Values estimated by a neural network for real and hypothetical materials (not first-principles results)

[ML-HSE06] RhGeTe3 [R-3, no. 148], Te-site F (remark: further charges may be stable): (0/+1) CTL above the VBM = 0.29 eV
[ML-r2SCAN with HSE06 band edges] ordered In0.25Ga0.75N [P-43m, no. 215], In-site Ce (remark: further charges may be stable): (0/+1) CTL above the VBM = 1.70 eV
[ML-HSE06] SiS2 [P2_1/c, no. 14], S-site Cl (remark: further charges may be stable): (0/+1) CTL above the VBM = 2.54 eV
[ML-HSE06] Zr2Ti6Ni8Sn3GeSb4 [P312], Sn vacancy (remark: further charges may be stable): (0/+1) CTL above the VBM = 0.35 eV
[ML-r2SCAN with HSE06 band edges] Dy11O15N [P1], interstitial O (remark: further charges may be stable; 4f levels left out): (0/+1) CTL above the VBM = 0.49 eV
[ML-HSE06] Ag2ScInO4 [P-3m1, no. 164], antisite In on the Ag sublattice (remark: further charges may be stable): (0/+1) CTL above the VBM = 1.38 eV
[ML-HSE06] Hf2Fe2AlSb [I-42d, no. 122], Al vacancy (remark: further charges may be stable): (0/+1) CTL above the VBM = 0.66 eV
[ML-r2SCAN with HSE06 band edges] Ge2OBr2 [Cmc21], interstitial Br (remark: further charges may be stable): (0/+1) CTL above the VBM = 0.88 eV
[ML-r2SCAN with HSE06 band edges] PbSO3F4 [P2_13, no. 198], F vacancy (remark: further charges may be stable): (0/+1) CTL above the VBM = 2.94 eV
[ML-HSE06] Sr3As4 [Fdd2, no. 43], As-site O (remark: further charges may be stable): (0/+1) CTL above the VBM = 0.42 eV
[ML-HSE06] Be2Al3BS8 [P1, no. 1], B-site Si (remark: further charges may be stable): (0/+1) CTL above the VBM = 3.02 eV
[ML-r2SCAN with HSE06 band edges] Sr3TmRhO6 [R3m, no. 160], O-site F (remark: further charges may be stable; 4f levels left out): (0/+1) CTL above the VBM = 2.17 eV